Estimated by a model fitted to DFT

- 4H-SiC [P63mc], Al on C's site next to Na on C's site: ML-predicted hybrid DFT (HSE06) binding energy (positive if they attract) (Fermi level at mid-gap) 1.51 eV
- magnesium oxide [Fm3̄m, no. 225], complex of Al incorporated on the Mg sublattice and Ti incorporated on the Mg sublattice: estimated hybrid DFT (HSE06) binding energy (positive if they attract) (Al_Mg(+1) + Ti_Mg(0) → Al_Mg–Ti_Mg(+1)) 0.07 eV
- wurtzite GaN [P63mc], Zr on Ga's site next to interstitial H: surrogate hybrid DFT (HSE06) binding energy (positive if they attract) (Zr_Ga(+1) + H_i(+1) → Zr_Ga–H_i(+2)) -0.24 eV
- HfZrO4 [Pc], Sc on Hf's site next to interstitial Zr, an ordered alloy: ML-hybrid DFT (HSE06) binding energy (positive if they attract) (Sc_Hf(-1) + Zr_i(0) → Sc_Hf–Zr_i(-1)) 0.36 eV
- beta-silicon nitride, complex of Ca incorporated on the Si sublattice and K incorporated on the Si sublattice: estimated hybrid DFT (HSE06) binding energy (positive if they attract) (Ca_Si(-2) + K_Si(-1) → Ca_Si–K_Si(-3)) 0.44 eV
- α-alumina [R3̄c, no. 167], complex of Li incorporated on the Al sublattice and an O monovacancy: ML-predicted hybrid DFT (HSE06) binding energy (positive if they attract) (Fermi level at the valence band's top) 0.24 eV
- B4 zinc oxide, complex of Be incorporated on the Zn sublattice and Sr incorporated on the Zn sublattice: ML-hybrid DFT (HSE06) binding energy (positive if they attract) (Be_Zn(+1) + Sr_Zn(0) → Be_Zn–Sr_Zn(+1)) 0.49 eV
- hexagonal La2O3 [P-3m1], C on La's site next to C on O's site: ML-predicted hybrid DFT (HSE06) binding energy (positive if they attract) (C_La(-1) + C_O(-2) → C_La–C_O(-3)) 2.73 eV
- cubic boron nitride, complex of a N monovacancy and interstitial Ni: ML-predicted hybrid DFT (HSE06) (remark: shallow levels aren't counted) transition level above valence band (+1/0) 3.4 eV
- zinc-blende ZnSe, complex of Ba incorporated on the Zn sublattice and a Zn monovacancy: ML-predicted hybrid DFT (HSE06) (remark: shallow levels aren't counted) transition level below conduction band (0/-2) 1.58 eV
- monoclinic HfO2 [P21/c], Li on Hf's site next to interstitial Li: ML-predicted hybrid DFT (HSE06) binding energy (positive if they attract) (Li_Hf(-1) + Li_i(+1) → Li_Hf–Li_i(0)) 1.24 eV
- gallium antimonide-I, complex of O incorporated on the Sb sublattice and a Ga monovacancy: ML-predicted hybrid DFT (HSE06) binding energy (positive if they attract) (O_Sb(+1) + v_Ga(-3) → O_Sb–v_Ga(-2)) 1.52 eV